Estimated by a model fitted to DFT

rhombohedral NiS(11-20) with a rhombohedral Ti2O3(11-20) overlayer by ML-predicted r2SCAN+rVV10 → interface separation energy 1.39 J m-2
trirutile-type MgTa2O6(100) with a P-AuBr(001) overlayer by ML-predicted r2SCAN+rVV10 → interface separation energy 0.22 J m-2
Pm-3m ZrRu(111) on R-3m Ba3P2O8(0001) by ML-predicted r2SCAN+rVV10 (remark: this method failed a lab check: work of separation) → interface separation energy 0.9 J m-2
bcc Cr(110) with a tetragonal NbP(101) overlayer by ML-predicted r2SCAN+rVV10 → interface separation energy 3.93 J m-2
Pm-3m CuAu3(111) on P4/mmm BaNb7O9(001) by ML-predicted r2SCAN+rVV10 → interface separation energy 1.21 J m-2
tetragonal TmOI(001) with a cubic Cu3NbS4(100) overlayer by ML-predicted r2SCAN+rVV10 → interface separation energy 0.46 J m-2